ML estimates for possibly hypothetical materials (not calculations):

We ran ML-r²SCAN on cubic O$_6$PbPd$_2$ (No. 205) and found that its predicted band gap E$_g$ is 0.5 eV. When a vacant arsenic site (Va$_\text{As}$) in tetragonal As$_2$MgSn (No. 122) is calculated with ML-HSE (remark: further charges may be stable), the (-/0) level relative to the valence band maximum is 0.8 eV. We ran ML-r²SCAN on tetragonal Ga$_3$MgPt$_4$Sr$_2$ (No. 115) and found that its plasma frequency is 4.5 eV. We ran ML-r2SCAN+rVV10 with HSE06 band edges on a NaTmS$_2$(0001)/cubic GeTe(110) junction (remark: 4f levels left out) and found that its valence-band edge of NaTmS$_2$ above that of GeTe is -0.2 eV. When triclinic B$_{23}$SiW$_8$ (No. 1) is calculated with ML-r²SCAN, the compression modulus is 290 GPa. We ran ML-r2SCAN+rVV10 on C4H8ClN (P21/c) and found that its m$_e$* is 2.6 mₑ. We ran ML-HSE on monoclinic Cs$_3$Mn$_2$O$_4$ (No. 14) and found that its high-frequency dielectric constant is 3.6. When the Mn$_3$Ga(001)/perovskite CaSnO$_3$(010) interface is calculated with ML-r2SCAN+rVV10 (remark: this method failed a lab check), the ideal work of separation (W$_{sep}$) is 2.8 J/m2. When the (110) surface of NiGe2SiO7 (P1) (from the bulk band edges) is calculated with ML-HSE, the ionization potential (IP) is 8.9 eV. We ran ML-r²SCAN on the HfO$_2$/MoTa interface, with 4.5 O/nm² at the interface (remark: a learned potential made the glass; this method failed a lab check) and found that its metal gate effective work function is 4.1 eV. When orthorhombic AsLiNiS$_2$ (No. 36) is calculated with ML-r²SCAN, the plasma frequency is 1.3 eV. We ran ML-HSE on tetragonal RbSe$_4$Tl$_2$V (No. 87) and found that its predicted band gap E$_g$ is 1.9 eV. When orthorhombic Au$_2$HfNi$_8$Zr (No. 70) is calculated with ML-r2SCAN, quasi-harmonic to first order, the average linear CTE at 300 K (r2SCAN) is 11 ×10⁻⁶ K⁻¹. We ran ML-r²SCAN on orthorhombic La$_4$SiZn$_3$ (No. 25) and found that its compression modulus is 48 GPa. We ran ML-r2SCAN+rVV10 on the Nb$_2$O$_5$(100)/SrCaSn(100) interface (remark: this method failed a lab check) and found that its ideal work of separation (W$_{sep}$) is 1.4 J/m2. We ran ML-r2SCAN+rVV10 on rhombohedral AlLiPo$_2$ (No. 166) and found that its compression modulus is 37 GPa. When NaFeVS3 (P21/m) (temperature: 300) is calculated with ML-r2SCAN+rVV10, the κ$_L$ (avg., isotopically pure, 300 K, r2SCAN-BTE) is 2.5 W/m·K. We ran ML-r2SCAN with HSE06 band edges on F on O's site in Mg2HfO4 (C2/m) (remark: further charges may be stable) and found that its (0/+) level relative to the valence band maximum is 4.9 eV. We ran ML-r²SCAN on a (010)-oriented surface of orthorhombic OsY (No. 63) and found that its work function Φ is 2.9 eV. We ran ML-r²SCAN on largely disordered Mo3Ca on amorphous ZrO2 (remark: a learned potential made the glass) and found that its work of separation W$_{sep}$ without relaxation is 3.9 J/m2. When the SrMg$_2$Bi$_2$(0001)/hexagonal MoS$_2$(0001) interface is calculated with ML-r2SCAN+rVV10 (remark: this method failed a lab check), the ideal work of separation (W$_{sep}$) is 0.4 J/m2. We ran ML-r²SCAN on the (11-21) surface of GdNi3B2 (P6/mmm) and found that its work function Φ is 3.8 eV. When the Si/In$_{0.1875}$Al$_{0.25}$Ga$_{0.5625}$As$_{0.25}$P$_{0.75}$ interface (substrate: GaAs(110)) is calculated with ML-HSE06+SOC (remark: this method failed a lab check), the conduction-band edge of In$_{0.1875}$Al$_{0.25}$Ga$_{0.5625}$As$_{0.25}$P$_{0.75}$ above that of Si is 0.6 eV. We ran ML-r²SCAN on Ni3PtAl4 (P4/mmm) and found that its ρ(300 K) is 9 micro-ohm cm.